Properties predicted by machine learning:

Crystal	Symmetry	Theory	Remark	Predicted band gap [eV]
InTi3S5	Amm2	ML-DFT-HSE06	-	0.00
SiIr4Se8	F-43m	ML-G0W0 with spin-orbit coupling	-	0.85
Mg4Cd8Be4Te15S	P1	ML-HSEsol	-	2.37
TaO(PO4)	I-4m2	ML-DD-RSH-CAM with spin-orbit coupling	-	6.60
Ra2FeP2O6	C2/m	ML-DFT-HSE06	-	3.48
Li7Pu3Ni6Bi3Pd2	Cm	ML-DFT-HSE06	-	0.00
LiIn2AlSb2Te2	P-42_1m	ML-DFT-HSE06	-	1.40
Ca3Ag3AsSb2	P-62m	ML-DFT-HSE06	-	0.00
BeCdTe2	Pm	ML-DFT-HSE06	-	2.26
ZnTiO3	F-43m	ML-DD-r2SCANH with spin-orbit coupling	-	5.01
Lu(IO3)3	P2_1/c	ML-DFT-HSE06	-	5.10
Ga3B6Sb3As4P2	P-4m2	ML-DFT-HSE06	-	0.89
AgZn2GaS4	Pmn2_1	ML-DFT-HSE06	-	2.85
Na3Fe5Ag2O10	R-3m	ML-DFT-HSE06	-	2.37
U2(SeO3)2(SeO4)	C2/c	ML-GW (G₀W₀@r2SCAN)	-	3.23
YCuSnO3	Ama2	ML-DFT-HSE06	-	2.26
KSrBiCl6	P-31c	ML-DFT-HSE06	-	5.27
La6Hg4As2Se2O13	C2/m	ML-GW (G₀W₀@r2SCAN)	-	2.32
C22H28Cd3N2S14Ge2	P-1	ML-DFT-HSE06	-	3.43
La2Cu(CO3)2	P-1	ML-DFT-HSE06	-	2.99
Ba9Mn3Zn4Os3Pb6O34	P-1	ML-DFT-HSE06	-	1.27
Ag2SeO3	C2/c	ML-evGW0	-	3.70
C13Li14CoO5	P-1	ML-DFT-HSE06	-	1.78
RbHg2Sb3Au2F10	C2	ML-DFT-HSE06	-	2.20
LaGeBO5	P31	ML-DFT-HSE06	-	6.09
BaCo2NiH7	P6/mmm	ML-DFT-HSE06	-	0.00
TiTlZnGa2CuO7	P2_1/c	ML-DFT-HSE06	-	2.89
Sc3Ag3Sb4	I-43d	ML-DFT-HSE06	-	0.80
CdSb2F8	C2/m	ML-DFT-HSE06	-	5.34
MgMnBiTeS	C2/m	ML-DFT-HSE06	-	0.08
TlDy4In3Te8	C2/m	ML-DFT-HSE06	4f levels left out	0.61
Ra3SnTe4	Pmm2	ML-HSE06 with spin-orbit coupling	-	1.24